| Formula | Functional | Remark | n-type Schottky barrier height [eV] |
|---|---|---|---|
| V₃Sb(111) on an AlSb(110) substrate | ML-r2SCAN+rVV10 with HSE06 band edges | this method failed a lab check | 0.93 |
| V₂AlC(0001) on an InGaP₂(112) [zincblende (110)] substrate | ML-r2SCAN+rVV10 with HSE06 band edges | this method failed a lab check | 0.62 |
| Nb₃Sn(110) on a cubic ZrO₂(111) substrate | ML-r2SCAN+rVV10 with HSE06 band edges | this method failed a lab check | 0.97 |
| Ti₂O₃(112̄0) on a BaO(100) substrate | ML-r2SCAN+rVV10 with HSE06 band edges | this method failed a lab check | 0.30 |
| Co₂FeGa(110) on a ScNiSb(110) substrate | ML-r2SCAN+rVV10 with HSE06 band edges | this method failed a lab check | 0.14 |
| Pnma Ni2Si(100) on I-42d CuBS2(101) | ML-r2SCAN+rVV10 with HSE06 band edges | this method failed a lab check | 1.72 |
| NiSb(101̄0) on an AgGaS₂(110) substrate, lattice match 4 | ML-r2SCAN+rVV10 with HSE06 band edges | this method failed a lab check | 0.98 |
| P42/mnm TaO2(110) on P4mm BaTiO3(100) | ML-r2SCAN+rVV10 with HSE06 band edges | this method failed a lab check | 0.09 |
| Fm-3m InTe(111) on C2/c Bi2Se3O10(11-1) | ML-r2SCAN+rVV10 with HSE06 band edges | this method failed a lab check | 1.04 |
| Pm-3m Ba3SnO(110) on F-43m ZnS(110) | ML-r2SCAN+rVV10 with HSE06 band edges | this method failed a lab check | 0.64 |
| Imm2 Cu2SnTe3(010) on Pmc21 AlGaN2(010) [wurtzite (10-10)] | ML-r2SCAN+rVV10 with HSE06 band edges | this method failed a lab check | 2.03 |
| Zr(0001) on an AgCoO₂(0001) substrate | ML-r2SCAN+rVV10 with HSE06 band edges | this method failed a lab check | 1.48 |
| Pm-3m SrHg(100) on R-3m AgScO2(01-12) | ML-r2SCAN+rVV10 with HSE06 band edges | this method failed a lab check | 0.80 |
| CoGe(100) on a KLaS₂(101̄4) substrate | ML-r2SCAN+rVV10 with HSE06 band edges | this method failed a lab check | 1.17 |
| NbAs(001) on an AlSb(110) substrate | ML-r2SCAN+rVV10 with HSE06 band edges | this method failed a lab check | 1.07 |
| TiSi(110) on a MgO(100) substrate | ML-r2SCAN+rVV10 with HSE06 band edges | this method failed a lab check | 2.89 |
| Pm-3m NiAl(110) on F-43m BP(110) | ML-r2SCAN+rVV10 with HSE06 band edges | this method failed a lab check | 1.18 |
| Pmmn Ag3Sn(001) on P63/mmc WS2(0001) | ML-r2SCAN+rVV10 with HSE06 band edges | this method failed a lab check | 0.46 |
| PtGe(011) on an Y₂SiO₅(111̄) substrate | ML-r2SCAN+rVV10 with HSE06 band edges | this method failed a lab check | 2.66 |
| Fm-3m LaSb(100) on P42/mnm GeO2(100), fit 2 | ML-r2SCAN+rVV10 with HSE06 band edges | this method failed a lab check | -0.08 |
| Ni₃Si(111) on a CaMg₂Bi₂(0001) substrate | ML-r2SCAN+rVV10 with HSE06 band edges | this method failed a lab check | 0.47 |
| TiB₂(101̄2) on a CuInTe₂(110) substrate | ML-r2SCAN+rVV10 with HSE06 band edges | this method failed a lab check | 0.30 |
| YSe(100) on a Ca₃Ti₂O₇(100) substrate | ML-r2SCAN+rVV10 with HSE06 band edges | this method failed a lab check | 0.15 |
| Ag(111) on a ZrSe₃(001) substrate | ML-r2SCAN+rVV10 with HSE06 band edges | this method failed a lab check | 0.21 |
| BaNbO₃(100) on a PbClF(001) substrate | ML-r2SCAN+rVV10 with HSE06 band edges | this method failed a lab check | -0.20 |
| LaPd₃(111) on a Ga₃PO₇(112̄0) substrate | ML-r2SCAN+rVV10 with HSE06 band edges | this method failed a lab check | 1.62 |
| PdTe₂(0001) on a Sb₂Se₃(101) substrate | ML-r2SCAN+rVV10 with HSE06 band edges | this method failed a lab check | 0.35 |
| In(110) on a MgF₂(100) substrate | ML-r2SCAN+rVV10 with HSE06 band edges | this method failed a lab check | 2.07 |
| TaAs(101) on a Na₂Se(111) substrate | ML-r2SCAN+rVV10 with HSE06 band edges | this method failed a lab check | 0.63 |
| P4/mmm CuAu(110) on Fm-3m MgO(100) | ML-r2SCAN+rVV10 with HSE06 band edges | this method failed a lab check | 3.73 |
| MoSi₂(001) on a SrSe(100) substrate | ML-r2SCAN+rVV10 with HSE06 band edges | this method failed a lab check | 1.27 |
| Sc₅Ge₃(101̄0) on a Sc₂O₂S(0001) substrate | ML-r2SCAN+rVV10 with HSE06 band edges | this method failed a lab check | 0.48 |